Calculated results with some random noise added

θ-Al$_{2}$O$_{3}$, Pt diffusing interstitially, charge state +2 by approximate r²SCAN => migration barrier E$_{m}$ in the [0 1 0] direction 1.52 eV